Estimates from a network trained on simulations for materials that may not exist (not calculations).

With ML-r²SCAN+rVV10, we obtain for Fr<sub>2</sub>AgAcBr<sub>6</sub> (#225) a m<sub>e</sub>* of 0.30 m0. Calculations on a-Hf<sub>31.8</sub>Y<sub>8.5</sub>Si<sub>2.1</sub>O<sub>12.1</sub>N<sub>45.6</sub> with ML-r2SCAN (remark: a learned potential made the glass) yield a zero-frequency dielectric constant of 24.2. Calculations on C<sub>14</sub>H<sub>14</sub>CuN<sub>4</sub>O<sub>8</sub> (#2) with ML-G0W0 with spin-orbit coupling yield a predicted band gap of 4.12 eV. With ML-r²SCAN+rVV10, we obtain for the (1-10) surface of ZnAs2S (P-1) a surface energy per unit area of 0.45 J/m2. Calculations on the KTa<sub>0.25</sub>Nb<sub>0.75</sub>O<sub>3</sub>/SrHf<sub>0.25</sub>Sn<sub>0.75</sub>O<sub>3</sub> interface, coherently strained to (001)-oriented LaAl<sub>0.5</sub>Sc<sub>0.5</sub>O<sub>3</sub> with an ML model of a dielectric-dependent hybrid+SOC (remark: this method failed a lab check) yield a conduction-band offset (SrHf<sub>0.25</sub>Sn<sub>0.75</sub>O<sub>3</sub> minus KTa<sub>0.25</sub>Nb<sub>0.75</sub>O<sub>3</sub>) of 2.01 eV. With ML-r2SCAN, we obtain for PaAsO<sub>5</sub> (#57) a modulus of rigidity of 67 GPa. With ML-HSE06, we obtain for CaGa<sub>2</sub>O<sub>4</sub> (calcium gallate) (#62) a high-frequency dielectric constant of 3.77. With ML-HSE06, we obtain for the (01-12) surface of La<sub>2</sub>BeMnO<sub>6</sub> (#148) (from the bulk band edges) an ionization potential (IP) of 5.60 eV. Calculations on the (105) surface of Cu<sub>5</sub>Ir<sub>4</sub> (#139) with ML-r2SCAN yield a work function Φ of 5.04 eV. With an ML model of a learned potential, we obtain for a-Mg<sub>17.6</sub>Al<sub>16.4</sub>Si<sub>8</sub>O<sub>58.1</sub> a mass per unit volume of 2.77 g cm⁻³. With ML-r2SCAN, we obtain for Sr<sub>2</sub>MgPd<sub>4</sub>Sn<sub>3</sub> (#115) a bulk modulus of 76 GPa. Calculations on a-Si<sub>21.6</sub>Sc<sub>12</sub>Ti<sub>1.8</sub>O<sub>64.7</sub> with ML-HSE06 (remark: a learned potential made the glass) yield a predicted E<sub>g</sub> including tail states of 5.05 eV.